Machine-learning estimates, not calculations

We ran surrogate r²SCAN+rVV10 on the RuGa₂(010) (Fddd)/MgI₂(0001) (P3̄m1) interface and found that its work of separation (WoS) is 0.27 J/m2.

We ran surrogate r²SCAN+rVV10 on the Pd(001)/NiSi₂(111) interface (remark: this method has passed no lab check, and failed one on pairs that react) and found that its interfacial cleavage energy is 4.2 J/m2.

When R-3m TlBiS2(0001) on Fm-3m Mg2Sn(111) is calculated with surrogate r²SCAN+rVV10, the work of separation (WoS) is 0.34 J/m2.

We ran surrogate r²SCAN+rVV10 on the AgCu₂PS₄(010) (Pmn2₁)/As₂Te₃(001) (C2/m) interface and found that its work of separation (WoS) is 0.33 J/m2.

We ran surrogate r²SCAN+rVV10 on the W(111) (Pm3̄n)/V(111) (Im3̄m) interface and found that its work of separation (WoS) is 6.93 J/m2.

When the ZrSiS(001) (P4/nmm)/Mo₃Si(100) (Pm3̄n) interface is calculated with surrogate r²SCAN+rVV10, the work of separation (WoS) is 1.98 J/m2.

When the Ho(101̄1) (P6₃/mmc)/Cr₃C₂(001) (Pnma) interface is calculated with surrogate r²SCAN+rVV10, the work of separation (WoS) is 3.75 J/m2.

We ran surrogate r²SCAN+rVV10 on Pm-3n V3Si(111) on R-3m Sr2NI(0001) (remark: this method failed a lab check: work of separation) and found that its work of separation (WoS) is 0.78 J/m2.

When the PrPt₂(110) (Fd3̄m)/Na₂O(110) (Fm3̄m) interface is calculated with surrogate r²SCAN+rVV10 (remark: this method failed a lab check: work of separation), the work of separation (WoS) is 1.87 J/m2.

When the Nb(110) (Im3̄m)/Co₂MnGa(110) (Fm3̄m) interface is calculated with surrogate r²SCAN+rVV10, the work of separation (WoS) is 4.57 J/m2.

We ran surrogate r²SCAN+rVV10 on P63/mmc Ti2GaC(0001) on Pm-3m MgPd(111) and found that its work of separation (WoS) is 3.59 J/m2.

When the TbZn(100) (Pm3̄m)/ZrO₂(110) (P2₁/c) interface is calculated with surrogate r²SCAN+rVV10 (remark: this method failed a lab check: work of separation), the work of separation (WoS) is 2.13 J/m2.

We ran surrogate r²SCAN+rVV10 on the Pd(100) (Fm3̄m)/Ta(110) (Im3̄m) interface and found that its work of separation (WoS) is 5.8 J/m2.

We ran surrogate r²SCAN+rVV10 on P2/c InNbO4(110) on P4/nmm BiOF(001) and found that its work of separation (WoS) is 0.93 J/m2.

When Pm-3n Cr3Si(111) on Fm-3m BaSe(100) is calculated with surrogate r²SCAN+rVV10 (remark: this method failed a lab check: work of separation), the work of separation (WoS) is 1.34 J/m2.

When the NbN(101̄1) (P6̄m2)/CdS(110) (F4̄3m) interface is calculated with surrogate r²SCAN+rVV10 (remark: this method failed a lab check: work of separation), the work of separation (WoS) is 2.14 J/m2.

When the KDyS₂(101̄4) (R3̄m)/CsF(110) (Fm3̄m) interface is calculated with surrogate r²SCAN+rVV10, the work of separation (WoS) is 0.54 J/m2.

We ran surrogate r²SCAN+rVV10 on the TaNi₃(010) (Pmmn)/RbSmSe₂(101̄4) (R3̄m) interface (remark: this method failed a lab check: work of separation) and found that its work of separation (WoS) is 2.02 J/m2.

We ran surrogate r²SCAN+rVV10 on the TmTl(110) (Pm3̄m)/BaF₂(110) (Fm3̄m) interface (remark: this method failed a lab check: work of separation) and found that its work of separation (WoS) is 0.82 J/m2.

We ran surrogate r²SCAN+rVV10 on Im-3m Ta(110) on P-31m BaSb2O6(10-11) (remark: this method failed a lab check: work of separation) and found that its work of separation (WoS) is 3.67 J/m2.

We ran surrogate r²SCAN+rVV10 on P4/mbm Ta3B2(110) on P63/mmc Zr2InN(0001) and found that its work of separation (WoS) is 4.95 J/m2.

When P4/mmm MnPt(110) on Pm-3m LaPb3(100) is calculated with surrogate r²SCAN+rVV10, the work of separation (WoS) is 2.25 J/m2.

We ran surrogate r²SCAN+rVV10 on the NbRu(101) (P4/mmm)/LaPt₂(111) (Fd3̄m) interface and found that its work of separation (WoS) is 3.22 J/m2.

We ran surrogate r²SCAN+rVV10 on the Hf(0001)/RuB₂(110) interface (remark: this method has passed no lab check, and failed one on pairs that react) and found that its interfacial cleavage energy is 5.38 J/m2.

We ran surrogate r²SCAN+rVV10 on the CoSi₂(111) (Fm3̄m)/RbTbS₂(101̄4) (R3̄m) interface (remark: this method failed a lab check: work of separation) and found that its work of separation (WoS) is 0.78 J/m2.

When Pm-3m LuMg(110) on Fm-3m CaF2(110) is calculated with surrogate r²SCAN+rVV10 (remark: this method failed a lab check: work of separation), the work of separation (WoS) is 1.16 J/m2.

When the Fe₃Al(111) (Fm3̄m)/NbN(101̄0) (P6̄m2) interface is calculated with surrogate r²SCAN+rVV10, the work of separation (WoS) is 3.47 J/m2.

We ran surrogate r²SCAN+rVV10 on the Zr₃Te(110) (I4̄)/SrMg(110) (Pm3̄m) interface and found that its work of separation (WoS) is 1.93 J/m2.

When the KMgH₃(100) (Pm3̄m)/NdS₂(100) (P2₁/c) interface is calculated with surrogate r²SCAN+rVV10, the work of separation (WoS) is 0.42 J/m2.

When the Ge₃N₄(101̄0) (P31c)/BaZnF₄(010) (Cmc2₁) interface is calculated with surrogate r²SCAN+rVV10, the work of separation (WoS) is 1.02 J/m2.

We ran surrogate r²SCAN+rVV10 on the Hf₂Si(101) (I4/mcm)/VNi₃(112) (I4/mmm) interface and found that its work of separation (WoS) is 4.37 J/m2.

We ran surrogate r²SCAN+rVV10 on Fm-3m CoSi2(110) on Imm2 Cu2SnTe3(121) and found that its work of separation (WoS) is 1.43 J/m2.